# Machine-learning estimates for real and hypothetical materials (not simulated directly)

C<sub>12</sub>H<sub>10</sub>CuN<sub>6</sub>S<sub>2</sub> (C2/c) was studied in ML-r2SCAN+rVV10, where its energy difference from the first conduction band to the next with the same spin equals 0.01 eV.
the scandium palladium zinc germanide Sc<sub>2</sub>Pd<sub>2</sub>Zn<sub>3</sub>Ge (Cm) was studied in ML-DFT-r2SCAN, where its Fermi velocity v<sub>F</sub> (rms) equals 4.55 ×10⁵ m/s.
MgMn<sub>6</sub>Ge<sub>2</sub>P<sub>2</sub>Pt (Pm) was studied in ML-DFT-r2SCAN, where its unsigned degree of spin polarisation at E<sub>F</sub> equals 0.8 %.
D0a NbNi<sub>3</sub> was studied in ML-r2SCAN+rVV10, where its elastic modulus (E) equals 235 GPa.
the calcium aluminum germanide Ca<sub>2</sub>AlGe<sub>3</sub> (Pnma) was studied in ML-DFT-r2SCAN, where its E<sub>coh</sub> equals 3.79 eV atom⁻¹.
Nd<sub>2</sub>Si<sub>2</sub>O<sub>7</sub> (Fd-3m) was studied in ML-DFT-r2SCAN, where its conduction-band density-of-states effective mass equals 0.93 m0.
Within ML-DFT-r2SCAN, BaLaPdAg (P-6m2) is found to have an interband imaginary permittivity ε″ at 1.25 eV of 20.6.
the manganese iron cobalt oxide Mn<sub>6</sub>FeCoO<sub>12</sub> (Pm) (at T = 300 K) was studied in ML-r2SCAN+U, where its mode-heat-capacity-weighted average anharmonic linewidth as a percentage of frequency equals 1.72.